ML-r2SCAN with HSE06 band edges gives ZrVSi deposited on SiGe (110) (remark: this method failed a lab check) an electron barrier of 0.56 eV.
ML-r2SCAN+rVV10 gives Cs2SeS (space group P31m) a hole mass of 3.5 m_e.
ML-r2SCAN meta-GGA predicts that Sr2OS (space group Pmmn) has a mean lattice thermal conductivity with one isotope of each element at 300 K by the Boltzmann equation in r2SCAN of 4.9 W/(m K).
ML-r2SCAN+U gives Cr3Ta8Rh24 intermetallic (space group Pmm2) a bulk modulus of 260 GPa.
ML-r2SCAN+rVV10 predicts that C11H5AuCl2F5O (space group P-1) has a hole mass of 6.0 m_e.
ML-r2SCAN+rVV10 predicts that amorphous Sc2O3-TiO2-PbO (molar ratio 29:55.5:15.5) (remark: a learned potential made the glass) has a density of 4.66 g/cm³.
ML-HSE06 hybrid DFT predicts that CaInClO6 (space group P-31c) has an estimated band gap of 4.52 eV.
ML-r2SCAN+rVV10 with HSE06 band edges gives a bcc Mo (100) contact on hexagonal CdS (10-10) (remark: this method failed a lab check) an electron barrier of 0.20 eV.
ML-r2SCAN+U predicts that Sr4MnTeO8 (space group Cmmm) has a mean electron mass of 0.53 m_e.
an ML model of a learned potential gives amorphous Al2O3-SrO-SiO2 (molar ratio 37.9:31.7:30.3) a density of 3.13 g/cm³.
ML-r2SCANh predicts that Mg3Mo6H4O23 (space group P21) has a static permittivity of 6.00.
ML-r2SCAN meta-GGA predicts that Mn9Al12Zn5PdRh6 (space group Immm) has a plasma frequency of 3.04 eV.
ML-r2SCAN+rVV10 predicts that MgSn3Se4 (magnesium tin selenide) (space group P-43m) (remark: without LO-TO splitting) has a top optical phonon of 250 cm-1.
ML-r2SCAN meta-GGA gives Pt2AuCu (space group P4/mmm) a plasma frequency of 6.96 eV.
ML-RPBE predicts that the (0001) surface of CoPd3 intermetallic (space group P-6m2) has an adsorption energy of H by RPBE of -0.32 eV.
ML-r2SCAN meta-GGA gives TiGa3Ni14Hg10Ir4 (space group Cmcm) a plasma frequency of 3.07 eV.